Values estimated by a neural network for materials that may not exist (not simulated directly):

When zinc selenide (110) covered by titanium(III) oxide (11-20) is calculated with ML-r2SCAN+rVV10 with HSE06 band edges (remark: this method failed a lab check), the p-type barrier height is 1.80 eV. When germanium(100) covered by PtSn(10-10) is calculated with ML-r2SCAN+rVV10 with HSE06 band edges (remark: this method failed a lab check), the p-type barrier height is -0.09 eV. We ran ML-r2SCAN+rVV10 with HSE06 band edges on Sr3As4(110) covered by ThGe(100) (remark: this method failed a lab check) and found that its p-type barrier height is 0.68 eV. When potassium hydride (100) covered by titanium nitride (100) is calculated with ML-r2SCAN+rVV10 with HSE06 band edges (remark: this method failed a lab check), the p-type barrier height is 3.65 eV.